ML estimates for known or invented materials (not simulated directly):

When the (100) surface of WCrB2 [I41md] is calculated with ML-PBEsol, the WF is 4.59 eV.
When a (11$\bar{2}$0) slab of hexagonal Pt-Ru compound PtRu$_{3}$ [P6$_{3}$/mmc] is calculated with ML-r2SCAN, the WF is 4.77 eV.
We ran ML-r2SCAN on the (221) surface of TiTaN [Cmmm] and found that its WF is 3.94 eV.
When a (110) slab of orthorhombic Pt$_{2}$AgP (platinum silver phosphide) [Cmcm] is calculated with ML-r2SCAN, the WF is 4.70 eV.